C22H28VN2O10 in P-1, no. 2 by ML-r²SCAN+rVV10 → conduction-band effective mass 13.4 m₀
MgCdTe2 in R3m, Cd and Mg on each other's sites, charge: 0 by ML-r²SCAN+rVV10 → formation energy of a pair of neighbouring anti-site defects -0.03 eV